Estimates from a network trained on simulations:

Compound & Space group & Method & Onset of direct absorption at 10 per μm [eV] \\
\hline
Cs$_{5}$LiSe$_{2}$Te & P4/mmm, #123 & ML-r2SCAN+rVV10 shifted to the HSE06 gap & 3.47 \\